# Values estimated by a neural network for known or invented materials (not calculations)

ordered K0.5Li0.5SbP2O7 (C2) was studied in ML-HSE06 hybrid DFT, where its predicted band gap equals 5.41 eV. Within ML-r²SCAN with HSE06's shift, TaSe glass (atomic ratio Ta:Se = 7:93) (remark: a learned potential made the glass; this method failed a lab check) is found to have a predicted optical band gap (Tauc) of 1.41 eV. the (100) LaCoO5Nb surface (P-1) (from the bulk band edges) was studied in ML-r²SCAN+U, where its valence band maximum below the vacuum level equals 5.42 eV. Within ML-r²SCAN with hybrid band edges, amorphous In2Si2O7 on InGaSb2 (remark: a learned potential made the glass; this method failed a lab check) is found to have a conduction band lineup (In2Si2O7 measured from InGaSb2) of 1.34 eV. Within ML-HSE06 hybrid DFT, SnBiNaS4 (Imma) is found to have an ion-clamped dielectric constant of 6.30. A vacant O site (VO) in Mo4FeSr4Cs7O21 (P1) was studied in ML-HSE06 hybrid DFT (remark: further charges may be stable), where its (0/+) CTL above the VBM equals 3.47 eV. ZnRhNi2C (P4/mmm) was studied in ML-r2SCAN meta-GGA, where its E_form equals -0.04 eV/atom. Within ML-r²SCAN+rVV10, GeTeSe glass (atomic ratio Ge:Te:Se = 32:64:4) (remark: a learned potential made the glass) is found to have a Young's modulus of 21.4 GPa. Ga3Cd4Zn2N3O6 (P1) was studied in ML-evGW0, where its predicted band gap equals 1.78 eV. Hg9V12SrBa3O44 (P2_1/c) was studied in ML-HSE06 hybrid DFT, where its predicted band gap equals 3.47 eV. Within ML-HSE06+SOC, the Ge–Al0.625Ga0.375As0.5625Sb0.4375 heterointerface on In0.375Al0.625As(001) (remark: this method failed a lab check) is found to have a valence band lineup (Ge measured from Al0.625Ga0.375As0.5625Sb0.4375) of 0.57 eV. Ca23CuNb4O32 (Cm) was studied in ML-r2SCAN meta-GGA, where its E_form equals -3.07 eV/atom. Within ML-HSE06 hybrid DFT, a vacant B site (VB) in Na2B2Se7 (C2/c) (remark: further charges may be stable) is found to have an acceptor ionization energy (-/0) of 0.90 eV. Within ML-HSE06 hybrid DFT, the (101) SrTiV2O8 surface (C2/m) (from the bulk band edges) is found to have a valence band maximum below the vacuum level of 8.58 eV. the Ba0.5Pb0.5TiO3–Sr0.5Ca0.5Zr0.25Sn0.75O3 heterointerface on KTaO3(001) was studied in an ML model of a dielectric-dependent hybrid+SOC (remark: this method failed a lab check), where its valence band lineup (Ba0.5Pb0.5TiO3 measured from Sr0.5Ca0.5Zr0.25Sn0.75O3) equals 1.59 eV. Within ML-r2SCAN meta-GGA, the (11-20) surface of Hf4Zr2TiFe3Pd18 (R3) is found to have a work function of 4.36 eV.